monolayer ZrNCl on graphite
functional: ML-r2SCAN+rVV10
unrelaxed work of separation: 0.3 J/m²

In(001)–1L BiOCl interface
functional: ML-r2SCAN+rVV10
unrelaxed work of separation: 0.3 J/m²

VSe2–1L PtSe2 interface
functional: ML-r2SCAN+rVV10
unrelaxed work of separation: 0.3 J/m²

NiSi2(111)–1L α-In2Se3 (octahedral In down) interface
functional: ML-r2SCAN+rVV10
unrelaxed work of separation: 0.8 J/m²